Machine-learning estimates, not calculations

compound & symmetry & system & theory & remark & result \\
\hline
wurtzite GaN & P6$_3$mc, no. 186 & vacancy–Br defect pair (VGa–BrN) & ML-predicted HSE06 & - & pairing energy (positive = bound) for (Br$_{N}$–Vac$_{Ga}$) (q = 0) from Br$_{N}$ (q = +2) + Vac$_{Ga}$ (q = -2) 4.21 eV \\
zircon (ZrSiO$_4$) & - & Co–Y defect pair (Co$_{i}$–Y$_{Si}$) & ML-predicted HSE06 & - & pairing energy (positive = bound) for (Y$_{Si}$–Co$_{i}$) (q = -1) from Y$_{Si}$ (q = -1) + Co$_{i}$ (q = 0) 0.43 eV \\
alpha-Al$_2$O$_3$ & - & Cr–Fe defect pair (Cr$_{i}$–Fe$_{Al}$) & ML-HSE06 & - & pairing energy (positive = bound) for (Fe$_{Al}$–Cr$_{i}$) (q = -3) from Fe$_{Al}$ (q = -2) + Cr$_{i}$ (q = -1) 0.84 eV \\
baddeleyite (ZrO$_2$) & - & Y–In defect pair (YZr–InZr) & ML-HSE06 & shallow levels aren't counted & ε(0/-2) − E$_v$ 1.17 eV \\
2H-MoS$_2$ & P6$_3$/mmc, no. 194 & P–Hf defect pair (PMo–HfMo) & ML-HSE06 & - & pairing energy (positive = bound) for (Hf$_{Mo}$–P$_{Mo}$) (q = 0) from Hf$_{Mo}$ (q = 0) + P$_{Mo}$ (q = 0) 0.45 eV \\
anatase TiO$_2$ & - & interstitial Fe (Fe$_{i}$) diffusion, charge state +4 & estimated r2SCAN & - & migration barrier 1.04 eV \\
zinc-blende GaP & F$\bar{4}$3m, no. 216 & S–Cl defect pair (SP–ClP) & surrogate HSE06 & - & pairing energy (positive = bound) for (Cl$_{P}$–S$_{P}$) (q = +3) from Cl$_{P}$ (q = +2) + S$_{P}$ (q = +1) -0.6 eV \\
4H-SiC & P63mc & Te on C's site next to interstitial H & surrogate HSE06 & - & pairing energy (positive = bound) for (Te$_{C}$–H$_{i}$) (q = -1) from Te$_{C}$ (q = 0) + H$_{i}$ (q = -1) 0.52 eV \\
zinc-blende GaAs & F-43m & Se on As's site next to Sn on Ga's site & ML-predicted HSE06 & - & pairing energy (positive = bound) for E$_F$ at the VBM -0.48 eV \\
monoclinic HfO$_2$ & - & Sc–Re defect pair (ScHf–ReHf) & ML-estimated HSE06 & shallow levels aren't counted & ε(-2/-3) − E$_v$ 5.35 eV \\
InGaZnO$_4$ & P2/m, no. 10 & La–Al defect pair (LaGa–AlIn), ordered arrangement of the alloy atoms & ML-HSE06 & shallow levels aren't counted & ε(+2/+1) − E$_v$ 0.03 eV \\
α-quartz SiO$_2$ & - & N–Al defect pair (NO–AlSi) & estimated HSE06 & - & pairing energy (positive = bound) for (Al$_{Si}$–N$_{O}$) (q = -2) from Al$_{Si}$ (q = -1) + N$_{O}$ (q = -1) -1.78 eV \\
bixbyite In2O3 & Ia-3 & Ge on In's site next to Y on In's site & ML-predicted HSE06 & - & pairing energy (positive = bound) for E$_F$ at the CBM 0.08 eV \\
bixbyite Y$_2$O$_3$ & - & Si–vacancy pair moving on the O sublattice, charge state 0 & ML-predicted r2SCAN & - & migration barrier 2.6 eV \\
cubic GaSb & - & Sn–Ga defect pair (SnGa–GaSb) & estimated HSE06 & shallow levels aren't counted & ε(0/-1) − E$_v$ 0.04 eV \\
B4 ZnO & - & H–Mo defect pair (H$_{i}$–Mo$_{Zn}$) & ML-estimated HSE06 & shallow levels aren't counted & E$_c$ − ε(+4/+3) 2.08 eV \\
CuAu-I ordered InGaAs$_2$ & - & Li–Cl defect pair (LiIn–ClAs), ordered arrangement of the alloy atoms & estimated HSE06 & - & pairing energy (positive = bound) for (Cl$_{As}$–Li$_{In}$) (q = 0) from Cl$_{As}$ (q = +2) + Li$_{In}$ (q = -2) 1.74 eV \\
beta-Ga2O3 & C2/m & P on Ga's site next to a vacancy of O & estimated HSE06 & - & pairing energy (positive = bound) for (P$_{Ga}$–Vac$_{O}$) (q = +4) from P$_{Ga}$ (q = +2) + Vac$_{O}$ (q = +2) -0.89 eV \\
orthorhombic YF$_3$ & - & interstitial Zr (Zr$_{i}$) diffusion, charge state +4 & surrogate HSE06 & - & migration barrier 2.28 eV \\
diamond (C) & - & Ni–Fe defect pair (Ni$_{i}$–Fe$_{i}$) & ML-HSE06 & - & pairing energy (positive = bound) for E$_F$ at the VBM -0.64 eV \\
bixbyite Sc$_2$O$_3$ & - & interstitial As (As$_{i}$) diffusion, charge state +3 & ML-r2SCAN & - & migration barrier 1.83 eV \\
diamond-cubic Ge & - & Ru–vacancy pair moving on the Ge sublattice, charge state 0 & surrogate r2SCAN & - & migration barrier 1.46 eV \\
zinc-blende ZnS & - & interstitial Sn (Sn$_{i}$) diffusion, charge state 0 & ML-r2SCAN & - & migration barrier 0.83 eV \\
2H-AlN & - & Sc–As defect pair (ScAl–AsN) & surrogate HSE06 & - & pairing energy (positive = bound) for (As$_{N}$–Sc$_{Al}$) (q = +3) from As$_{N}$ (q = +3) + Sc$_{Al}$ (q = 0) 0.58 eV \\